Surrogate-model predictions

Pa-3 MgSe2(110)/I-42d AgAlSe2(101) stack by ML-estimated r2SCAN+rVV10 → work of separation W_sep 0.8 J/m^2
Sr(111) on a B-terminated AlB2(0001) substrate by ML-estimated r2SCAN+rVV10 (remark: this method has passed no lab check, and failed one on pairs that react) → work of separation W_sep 2.7 J/m^2
Pm-3m VIr3(110)/R-3m RbLaS2(0001) stack by ML-estimated r2SCAN+rVV10 (remark: this method failed a lab check: work of separation) → work of separation W_sep 0.4 J/m^2
I4/mcm V5Si3(110) on I4/m Ta4N5(001) by ML-estimated r2SCAN+rVV10 → work of separation W_sep 3.3 J/m^2
Fd-3m ZnAl2S4(110)/Pmmn CrSBr(001) stack by ML-estimated r2SCAN+rVV10 → work of separation W_sep 0.2 J/m^2
Im-3m Fe(111) on Pnma SrY2O4(100) by ML-estimated r2SCAN+rVV10 (remark: this method failed a lab check: work of separation) → work of separation W_sep 0.9 J/m^2
Fm-3m ErSb(100)/Pnnm FeAs2(101) stack by ML-estimated r2SCAN+rVV10 (remark: this method failed a lab check: work of separation) → work of separation W_sep 1.6 J/m^2
Pm-3m TiIr3(111) on P63mc BeO(0001)A by ML-estimated r2SCAN+rVV10 (remark: this method failed a lab check: work of separation) → work of separation W_sep 1.7 J/m^2
P6_3/mmc LiNbO2(0001)/P4_12_12 SiO2(101) stack by ML-estimated r2SCAN+rVV10 → work of separation W_sep 1.8 J/m^2
P2_1/m ZrTe3(001)/I4/mmm ZrAl3(101) stack by ML-estimated r2SCAN+rVV10 → work of separation W_sep 1.4 J/m^2
Sr(111) on a LaInO3(001) substrate by ML-estimated r2SCAN+rVV10 (remark: this method failed a lab check: a work of adhesion's change between two substrates) → work of separation W_sep 2.3 J/m^2
Pd(001) on a Ta2Si(101) substrate by ML-estimated r2SCAN+rVV10 (remark: this method has passed no lab check, and failed one on pairs that react) → work of separation W_sep 4.6 J/m^2
Ba(110) on a tetragonal zirconia-type HfO2(001) substrate by ML-estimated r2SCAN+rVV10 (remark: this method failed a lab check: a work of adhesion's change between two substrates) → work of separation W_sep 1.3 J/m^2
Cmce P(010)/Pnma TlAgTe(001) stack by ML-estimated r2SCAN+rVV10 → work of separation W_sep 0.3 J/m^2
Fm-3m NbN(100)/P-4m2 CdZnTe2(112) [zincblende (110)] stack by ML-estimated r2SCAN+rVV10 (remark: this method failed a lab check: work of separation) → work of separation W_sep 0.8 J/m^2
Fm-3m BaSe(100)/Fm-3m MgO(100) stack by ML-estimated r2SCAN+rVV10 → work of separation W_sep 0.4 J/m^2
I4/mmm In(101)/P6/mmm CoSn(0001) stack by ML-estimated r2SCAN+rVV10 → work of separation W_sep 2.7 J/m^2
P-3m1 Ta2C(01-11)/P6_3/mmc Mg(0001) stack by ML-estimated r2SCAN+rVV10 → work of separation W_sep 2.6 J/m^2
I4/mmm WSi2(101)/Pmmn CuTe(001) stack by ML-estimated r2SCAN+rVV10 → work of separation W_sep 0.4 J/m^2
Pm-3m CoGa(110) on R-3 Mo3Te4(10-11) by ML-estimated r2SCAN+rVV10 → work of separation W_sep 1.1 J/m^2
CuAu(101) on a baddeleyite-type ZrO2(111) substrate by ML-estimated r2SCAN+rVV10 (remark: this method failed a lab check: a work of adhesion's change between two substrates) → work of separation W_sep 0.9 J/m^2
Cu(111) on a Bi2O3(−101) substrate by ML-estimated r2SCAN+rVV10 (remark: this method failed a lab check: a work of adhesion's change between two substrates) → work of separation W_sep 0.9 J/m^2
F-43m VFeSb(110)/Pm-3m SrTiO3(110) stack by ML-estimated r2SCAN+rVV10 → work of separation W_sep 2 J/m^2
P42/mnm IrO2(110) on Fm-3m Cs2PtCl6(100) by ML-estimated r2SCAN+rVV10 (remark: this method failed a lab check: work of separation) → work of separation W_sep 0.3 J/m^2